ML-r2SCAN+rVV10 predicts that B1 LiF(100) on orthorhombic OsAs2(001) (remark: this method failed a lab check) has an interface separation energy of 0.34 J m-2.
ML-r2SCAN+rVV10 predicts that tetragonal Nb4N5(001) on cubic Li2Te(111) (remark: this method failed a lab check) has an interface separation energy of 0.75 J m-2.
ML-r2SCAN+rVV10 predicts that tetragonal TiAlN2(001) [rock salt (100)] on orthorhombic Ag3PS4(110) (remark: this method failed a lab check) has an interface separation energy of 1.37 J m-2.
ML-r2SCAN+rVV10 predicts that tetragonal Sr4P2O(001) on t-ZrO2(001) (remark: this method failed a lab check) has an interface separation energy of 1.03 J m-2.
ML-r2SCAN+rVV10 predicts that cubic KCl(100) on orthorhombic ZnCl2(010) (remark: this method failed a lab check) has an interface separation energy of 0.36 J m-2.
ML-r2SCAN+rVV10 gives I4/mcm CuAl2(101) on Fd-3m TiW(111) [bcc (111)] (remark: this method failed a lab check) an interface separation energy of 4.18 J m-2.
ML-r2SCAN+rVV10 predicts that tetragonal CdZnTe2(001) [zincblende (100)] on tetragonal KAgO(101) (remark: this method failed a lab check) has an interface separation energy of 0.63 J m-2.
ML-r2SCAN+rVV10 predicts that Fm-3m ThN(110) on Pnnm FeAs2(101) (remark: this method failed a lab check) has an interface separation energy of 2.84 J m-2.
ML-r2SCAN+rVV10 predicts that I41/amd Sn(100) on P21/c Ba2Bi2O5(011) (remark: this method failed a lab check) has an interface separation energy of 0.56 J m-2.
ML-r2SCAN+rVV10 predicts that delafossite PtCoO2(11-20) on orthorhombic Sb2Se3(100) (remark: this method failed a lab check) has an interface separation energy of 1.04 J m-2.
ML-r2SCAN+rVV10 predicts that rhombohedral KSmS2(0001) on orthorhombic SrBi2Ta2O9(100) (remark: this method failed a lab check) has an interface separation energy of 0.40 J m-2.
ML-r2SCAN+rVV10 predicts that trigonal SrMg2N2(0001) on tetragonal PtS(101) (remark: this method failed a lab check) has an interface separation energy of 1.44 J m-2.
ML-r2SCAN+rVV10 gives orthorhombic BaCO3(101) on tetragonal NbP(101) (remark: this method failed a lab check) an interface separation energy of 0.87 J m-2.
ML-r2SCAN+rVV10 gives Ibam Ba2ZnAs2(110) on R-3m NaRhO2(0001) (remark: this method failed a lab check) an interface separation energy of 1.18 J m-2.
ML-r2SCAN+rVV10 predicts that NaCl-type TbAs(100) on α-Ta(110) (remark: this method failed a lab check) has an interface separation energy of 2.46 J m-2.
ML-r2SCAN+rVV10 gives rhombohedral CaPdF6(01-12) on tetragonal MgSiAs2(100) (remark: this method failed a lab check) an interface separation energy of 3.17 J m-2.
ML-r2SCAN+rVV10 predicts that P21/c MoO2(10-1) on Pnma SrH2(100) (remark: this method failed a lab check) has an interface separation energy of 1.68 J m-2.
ML-r2SCAN+rVV10 gives α-Tl(10-11) on cubic GaAs(100) (remark: this method failed a lab check) an interface separation energy of 0.98 J m-2.
ML-r2SCAN+rVV10 predicts that Fm-3m ZrO2(111) on I-42d MgGeAs2(110) (remark: this method failed a lab check) has an interface separation energy of 0.87 J m-2.
ML-r2SCAN+rVV10 predicts that C49 ZrSi2(021) on orthorhombic Sc2Se3(001) (remark: this method failed a lab check) has an interface separation energy of 0.75 J m-2.
ML-r2SCAN+rVV10 predicts that F-43m BeS(100) on I4/mmm K2MgH4(001) (remark: this method failed a lab check) has an interface separation energy of 1.04 J m-2.
ML-r2SCAN+rVV10 predicts that tetragonal YSi2(001) on rhombohedral KSmS2(0001) (remark: this method failed a lab check) has an interface separation energy of 0.26 J m-2.
ML-r2SCAN+rVV10 gives orthorhombic ScAlN2(100) [wurtzite (11-20)] on cubic ZnS(110) (remark: this method failed a lab check) an interface separation energy of 1.16 J m-2.
ML-r2SCAN+rVV10 gives P21 Te2O5(100) on F-43m BP(110) (remark: this method failed a lab check) an interface separation energy of 2.38 J m-2.
ML-r2SCAN+rVV10 gives cubic perovskite RbCaF3(110) on cubic Cs2PbCl6(111) (remark: this method failed a lab check) an interface separation energy of 0.38 J m-2.
ML-r2SCAN+rVV10 predicts that cubic LaPt2(110) on cubic RuAl(110) (remark: this method failed a lab check) has an interface separation energy of 3.39 J m-2.
ML-r2SCAN+rVV10 gives P-3m1 Ge2Sb2Te5(0001) on P4/nmm SnO(001) (remark: this method failed a lab check) an interface separation energy of 0.28 J m-2.
ML-r2SCAN+rVV10 predicts that Pna21 MgSiN2(100) on Fm-3m Mg2Sn(110), fit 4 (remark: this method failed a lab check) has an interface separation energy of 1.27 J m-2.
ML-r2SCAN+rVV10 gives cubic PrH2(110) on monoclinic As2Te3(001) (remark: this method failed a lab check) an interface separation energy of 1.81 J m-2.
ML-r2SCAN+rVV10 predicts that C2/m AlNbO4(001) on 4H SiC(10-10) (remark: this method failed a lab check) has an interface separation energy of 1.50 J m-2.
ML-r2SCAN+rVV10 predicts that ferroelectric orthorhombic HfO2(100) on FeB-type TiB(001) (remark: this method failed a lab check) has an interface separation energy of 3.18 J m-2.
ML-r2SCAN+rVV10 predicts that cubic LuMg(100) on tetragonal InGaAs2(100) [zincblende (110)] (remark: this method failed a lab check) has an interface separation energy of 2.62 J m-2.